Estimated by a model fitted to DFT

TiN(100) on LaTe(100) by ML-r2SCAN+rVV10 -> work of separation 0.85 J/m²
I4/mmm Y2BiO2(101) on C2/c Cu6Sn5(100) by ML-r2SCAN+rVV10 -> work of separation 1.18 J/m²
Ir(001) bonded to YF3(001) by ML-r2SCAN+rVV10 (remark: this method failed a lab check: a work of adhesion's change between two substrates) -> work of separation 0.89 J/m²
Pd3B(001) on ScPt3(100) by ML-r2SCAN+rVV10 -> work of separation 3.51 J/m²
ZnRh2O4(100) on RbGeI3(100) by ML-r2SCAN+rVV10 -> work of separation 0.93 J/m²
La(001) bonded to polar orthorhombic hafnia-type HfO2(100) by ML-r2SCAN+rVV10 (remark: this method failed a lab check: a work of adhesion's change between two substrates) -> work of separation 1.83 J/m²
ThGe(100) on GaSb(100) by ML-r2SCAN+rVV10 (remark: this method failed a lab check: work of separation) -> work of separation 1.49 J/m²
TiO2(110) (P42/mnm) on SrAl4O7(001) by ML-r2SCAN+rVV10 -> work of separation 2.26 J/m²
Sr(111) bonded to V-terminated VB2(0001) by ML-r2SCAN+rVV10 (remark: this method has passed no lab check, and failed one on pairs that react) -> work of separation 1.89 J/m²
P21/c Co2Al9(101) on R-3m CsICl2(11-20) by ML-r2SCAN+rVV10 (remark: this method failed a lab check: work of separation) -> work of separation 1.38 J/m²
Pnma Co2Si(100) on F-43m AlAs(100) by ML-r2SCAN+rVV10 (remark: this method failed a lab check: work of separation) -> work of separation 3.21 J/m²
HfTe2(0001) on PdSi(101) by ML-r2SCAN+rVV10 -> work of separation 0.77 J/m²
CuSe2(010) on Mo(110) by ML-r2SCAN+rVV10 -> work of separation 3.41 J/m²
tetragonal MoO2(101) on Tc(0001) by ML-r2SCAN+rVV10 -> work of separation 3.03 J/m²
WSi2(101) on Yb(111) by ML-r2SCAN+rVV10 -> work of separation 2.7 J/m²
Cu(111) on RhSi(110) by ML-r2SCAN+rVV10 -> work of separation 3.08 J/m²
P-3m1 MgBr2(0001) on P3121 GaAsO4(0001) by ML-r2SCAN+rVV10 -> work of separation 0.28 J/m²
YB4(100) on Ho(10-10) by ML-r2SCAN+rVV10 -> work of separation 2.98 J/m²
Co2Si(100) on PbTi3O7(100) by ML-r2SCAN+rVV10 (remark: this method failed a lab check: work of separation) -> work of separation 1.41 J/m²
SrMg2As2(0001) on K2S(111) by ML-r2SCAN+rVV10 -> work of separation 0.46 J/m²
Fd-3m LiZn(100) on Pn-3m Ag2O(100) by ML-r2SCAN+rVV10 (remark: this method failed a lab check: work of separation) -> work of separation 3.21 J/m²
Os(0001) on AgAlSe2(101) by ML-r2SCAN+rVV10 (remark: this method failed a lab check: work of separation) -> work of separation 1.78 J/m²
Pm-3m Pd3Sn(111) on P63/mmc AgCoO2(0001) by ML-r2SCAN+rVV10 (remark: this method failed a lab check: work of separation) -> work of separation 2.35 J/m²
InVO4(011) on WS2(0001) by ML-r2SCAN+rVV10 -> work of separation 0.26 J/m²
CoPt(100) on Mo3B2(110) by ML-r2SCAN+rVV10 -> work of separation 5.03 J/m²
VFeSb(100) on Nb2Se9(001) by ML-r2SCAN+rVV10 -> work of separation 2.03 J/m²
HfRu(111) on Cu2HgGeS4(001) by ML-r2SCAN+rVV10 (remark: this method failed a lab check: work of separation) -> work of separation 2.76 J/m²
I4/mmm Ba2ZnN2(001) on P63/m PrBr3(10-11) by ML-r2SCAN+rVV10 -> work of separation 0.48 J/m²
RbAu(110) on cubic PbTiO3(100) by ML-r2SCAN+rVV10 -> work of separation 0.75 J/m²
Pm-3m Ba3SnO(110) on Cmcm ZrSi2(001) by ML-r2SCAN+rVV10 -> work of separation 1.2 J/m²
Tl(0001) on ZnTiO3(10−14) (ilmenite structure) by ML-r2SCAN+rVV10 (remark: this method failed a lab check: a work of adhesion's change between two substrates) -> work of separation 0.59 J/m²
CuGaO2(01-12) on PtGeSe(100) by ML-r2SCAN+rVV10 -> work of separation 1.09 J/m²